Estimates from a network trained on simulations for possibly hypothetical materials (not calculations)

According to ML-r2SCAN with HSE06 band edges, Fe on c-BN(001) (remark: this method failed a lab check) has a Schottky barrier height for electrons of 3.28 eV.
At the ML-HSE06 with spin–orbit coupling level, InxGa1−xAs (x = 0.8125)/GaAs1−xPx (x = 0.625) grown on AlAs0.25P0.75(001) (remark: this method failed a lab check) shows a barrier height for holes going from In0.8125Ga0.1875As to GaAs0.375P0.625 of 0.68 eV.
According to ML-HSE06 hybrid DFT, Se on P's site in Al3PSe3 in Cmc21 (remark: further charges may be stable) has a trap level Et − Ev (+1/0) of 2.34 eV.
According to ML-r2SCAN+rVV10 with HSE06 band edges, a Se vacancy (V_Se) in cubic BaSe in Fm-3m (remark: further charges may be stable) has a trap level Et − Ev (+1/0) of 2.67 eV.
According to ML-r2SCAN+U, Mn4Cr5H3O20 in Pm (at 300 K) has a phonon thermal conductivity of the isotopically pure crystal of 20.4 W/(m K).
At the ML-r2SCAN meta-GGA level, amorphous Si77Sc23 oxynitride with 40% N (remark: a learned potential made the glass) shows a per-atom formation energy of -2.26 eV per atom.
According to ML-HSE06 hybrid DFT, orthorhombic Mg5Ti4Ga2As8 in Fmmm has an estimated bandgap energy of 0.00 eV.
According to ML-r2SCAN meta-GGA, a neutral Zn vacancy (V_Zn) in tetragonal AlSb6Zn2 in P4_2/mnm (Zn-rich limit) has a formation energy of 1.26 eV.
According to ML-r2SCAN meta-GGA, the (20-21) surface plane of hexagonal MnTe in P6_3/mmc has a specific surface energy of 0.44 J/m².
According to ML-r2SCAN+rVV10 with HSE06 band edges, Ca2AsI(10-14) with a MnO(100) overlayer has a barrier height for holes going from MnO to Ca2AsI of -1.07 eV.
According to ML-r2SCAN+U, a neutral Ni vacancy in CsNiP3O9 in R3 (Ni-rich) has a formation energy of 6.86 eV.
According to ML-r2SCAN meta-GGA, the (011) surface plane of orthorhombic NaBa4Ag3 in Pmmm has a specific surface energy of 0.39 J/m².
At the ML-r2SCAN meta-GGA level, the (111) surface plane of monoclinic Cu2MnF6 in C2/m (from the bulk band edges) shows an E_vac − E_VBM of 6.22 eV.
At the ML-r2SCAN meta-GGA level, tetragonal SrCa2Ti2H14 in I4/mmm shows a bulk modulus B of 62 GPa.
At the ML-r2SCAN meta-GGA level, trigonal ordered MgSe0.8S0.2 in P3m1 shows a hole effective mass of 1.74 m_e.
At the ML-r2SCAN+rVV10 with HSE06 band edges level, the NbPd3(112)/GaP(110) contact (remark: this method failed a lab check) shows a Schottky barrier height for electrons of 1.13 eV.